ML-r2SCAN predicts that the (110) surface of KCd(OCN)3 (P4mm) has a surface energy of 0.29 J/m^2.
ML-r2SCAN gives the Pd₃MoMn₄ (112) surface (P4mm, #99) a surface energy of 1.82 J/m^2.
ML-r2SCAN+rVV10 gives Al₂SiS₆ (C2/c, #15) a mh* of 2.25 mₑ.
an ML model of a learned potential predicts that amorphous Si91Y9 oxynitride with 26% N has a mass per unit volume of 2.74 g/cc.